These calculated values have been blurred a little, so none is exact

compound  case  method  result
diamond cubic Si  In in place of one Si atom paired with a Pt atom occupying a Si site  approximate HSE06  equilibrium binding energy at the conduction band's bottom 0.3 eV
α-quartz SiO2  one Zr atom in place of a host Si atom in the first coordination shell of K at an interstitial site  approximate HSE06  binding energy for Zr_Si(0) + K_i(+1) → Zr_Si–K_i(+1) 0.37 eV